In place of calculations or measurements, all entries below give a machine-learned model's estimate of what the named method would yield. Some random noise has been added.

Going by estimated DFT (r2SCAN), the relaxed film-substrate work of separation for Bi(0001) on A-type sesquioxide-type La2O3(0001) with nitrogen impurities at 3.3e14 cm⁻² between them (remark: not checked against measurements) should be 0.1 J/m².
As for a defect pair of the Ru interstitial and the Mo interstitial (Ru$_{\mathrm{i}}$–Mo$_{\mathrm{i}}$) in α-tin(II) oxide (P4/nmm, tetragonal), the binding energy (energy released on pairing) for neutral pair from neutral constituents with estimated hybrid DFT (HSE06) comes out at 1.0 eV.
Estimated hybrid DFT (HSE06) binding energy (positive if they attract) (between neutral defects) for a Mo–Ca defect pair (Moᵢ–Ca_Ce) in ceria (cerium dioxide) (Fm3̄m): 3.6 eV.
For a pair made of substitutional Al on the Si site and S at an interstitial site in zinc-blende Si0.5Ge0.5 (F-43m, ordered mixed crystal), estimated hybrid DFT (HSE06) gives the binding energy Eb (energy released on pairing) for neutral defects as 1.0 eV.
